Estimates, from a fitted model

# ML-estimated band gap energy [eV]; ML-estimated formation enthalpy [eV/atom]; ML-estimated T_m [K]
YMnS3 is 1.3 -1.6 1480
CsYAl2ZnSe6 is 3.0 -1.4 1380
Ce2.9Gd0.1Si2S8Cl is 2.7 -1.9 1585
AgCdAsSe3 is 1.6 -0.29 800
NaI0.2Br0.8 is 6.2 -1.8 979
Pt2La2O7 is 1.6 -2.2 1957
Fe2Ge0.02Si0.98O4 is 3.3 -2.2 1602
CoCN (R3m) is 1.6 0.25 1180
CeAgCdAs2 is 0.58 -0.74 1362
CuGa2LiSe4 is 2.1 -0.8 1231
Ba2LaInTe5 (Cmc21) is 1.4 -1.5 1349
ZnAl2H12C2O14 is 6.1 -1.6 663
Ag2Hg3Se8Sn2 is 0.9 -0.29 920
Li0.5Ag0.5ReO4 is 3.0 -1.6 766
Pb0.94Ba0.06F2 is 5.6 -2.4 1055
AlH12C4NBr is 5.4 -0.28 363